Estimated by a model fitted to DFT

compound & space group & case & functional & remark & result \\
\hline
zircon-type HfSiO₄ & I4₁/amd & interstitial As diffusion, q=+5 & estimated r2SCAN & - & migration barrier 1.49 eV \\
ferroelectric orthorhombic HfO₂ & - & pair made of a H interstitial and B replacing Hf (Hᵢ–B_Hf) & ML-HSE06 & shallow levels aren't counted & transition level above valence band (+2/+1) 0.71 eV \\
wurtzite AlN & - & pair made of Sc replacing Al and C replacing Al (Sc_Al–C_Al) & ML-HSE06 & - & binding energy (positive if they attract) (C_Al(+1) + Sc_Al(0) → C_Al–Sc_Al(+1)) 0.29 eV \\
zinc-blende AlAs & - & pair made of Zr replacing Al and Sn replacing Al (Zr_Al–Sn_Al) & surrogate HSE06 & - & binding energy (positive if they attract) (Fermi level at the conduction band's bottom) 0.41 eV \\